Properties predicted by machine learning (not first-principles results):

Calculations on Sr6HfMn9Co5P12 in P-1, no. 2 with ML-DFT (r2SCAN) yield a transverse sound speed of 2.91 km/s.

Calculations on Ca4Sc3Mn9WO23 in P-4, no. 81 with ML-r2SCAN+U yield a transverse sound speed of 3.56 km/s.

Calculations on CaPd5C3 in P3, no. 143 with ML-DFT (r2SCAN) yield a transverse sound speed of 2.07 km/s.

Calculations on Mn10H8ClCuN2S in P-1 with ML-r2SCAN+rVV10 yield a transverse sound speed of 2.34 km/s.

Calculations on MgCd2S3 in Imm2, no. 44 with ML-r2SCAN+rVV10 yield a transverse sound speed of 2.15 km/s.

Calculations on Er2Rh6C in P63/mcm, no. 193 with ML-DFT (r2SCAN) yield a transverse sound speed of 2.52 km/s.

Calculations on La12MgAl3 in P4/mmm with ML-DFT (r2SCAN) yield a transverse sound speed of 1.85 km/s.

With ML-DFT (r2SCAN), we obtain for Zr9Al9Ga3Pd3Pt13 in P-62m, no. 189 a transverse sound speed of 2.52 km/s.